Predictions of a model fitted to DFT for materials that may not exist (not calculations):

When Zr2Rh on Cd2SeTe(110) is calculated with ML-r2SCAN, the specific interfacial energy is -0.08 J/m². When the SrSi/AlSb(110) interface is calculated with ML-r2SCAN, the specific interfacial energy is -0.27 J/m².